Properties predicted by machine learning for materials that may not exist

| formula | functional | remark | modulus of elasticity [GPa] |
|---|---|---|---|
| amorphous Bi20Ge33S47 | ML-r2SCAN+rVV10 | a learned potential made the glass | 29 |
| amorphous Zr75Ta25 oxide | ML-r2SCAN+rVV10 | a learned potential made the glass | 129 |
| amorphous Si55Ta45 oxide | ML-r2SCAN+rVV10 | a learned potential made the glass | 72 |
| amorphous Si65H11C10Fe14 at 2.523 g/cm³ | ML-r2SCAN+rVV10 | a learned potential made the glass | 150 |
| amorphous Si67Al33 oxynitride with 40% N | ML-r2SCAN+rVV10 | a learned potential made the glass | 158 |
| amorphous Si62N34O4 (density 2.690 g/cm³) | ML-r2SCAN+rVV10 | a learned potential made the glass | 172 |
| amorphous Zr0.73Si0.27O0.8N0.8 | ML-r2SCAN+rVV10 | a learned potential made the glass | 147 |
| amorphous (ZnO)0.68(SiO2)0.19(WO3)0.13 | ML-r2SCAN+rVV10 | a learned potential made the glass | 75 |
| amorphous Zr14Ta9Si11P66 | ML-r2SCAN | a learned potential made the glass; the modulus is about 15% above a fully relaxed glass's | 94 |
| amorphous (La2O3)0.59(Lu2O3)0.33(Al2O3)0.08 | ML-r2SCAN+rVV10 | a learned potential made the glass | 89 |
| amorphous Al0.6Si0.4O0.94N0.506 | ML-r2SCAN+rVV10 | a learned potential made the glass | 168 |
| amorphous Si0.44Ba0.37B0.19O1.174N0.241 | ML-r2SCAN+rVV10 | a learned potential made the glass | 53 |
| amorphous (Ta2O5)0.569(HfO2)0.374(La2O3)0.057 | ML-r2SCAN+rVV10 | a learned potential made the glass | 99 |
| amorphous Sb77Al23 oxide | ML-r2SCAN+rVV10 | a learned potential made the glass | 91 |
| amorphous Si43N22H22C13 at 2.271 g/cm³ | ML-r2SCAN+rVV10 | a learned potential made the glass | 127 |
| amorphous Al0.7La0.3O1.327N0.115 | ML-r2SCAN+rVV10 | a learned potential made the glass | 112 |
| amorphous N75H25 (density 2.375 g/cm³) | ML-r2SCAN+rVV10 | a learned potential made the glass | 189 |
| amorphous (GeO2)0.476(ZrO2)0.281(SiO2)0.162(Al2O3)0.081 | ML-r2SCAN+rVV10 | a learned potential made the glass | 81 |
| amorphous Ge36As15S49 | ML-r2SCAN+rVV10 | a learned potential made the glass | 28 |
| amorphous Sr68H32 (density 2.145 g/cm³) | ML-r2SCAN+rVV10 | a learned potential made the glass | 28 |
| amorphous Al24C12N10H54 (density 1.927 g/cm³) | ML-r2SCAN+rVV10 | a learned potential made the glass | 94 |
| amorphous Hf0.66La0.27Al0.07O0.896N0.623 | ML-r2SCAN+rVV10 | a learned potential made the glass | 125 |
| amorphous W34Ni24B30P12 | ML-r2SCAN | a learned potential made the glass; the modulus is about 15% above a fully relaxed glass's | 222 |
| amorphous In16Ge24S60 | ML-r2SCAN+rVV10 | a learned potential made the glass | 31 |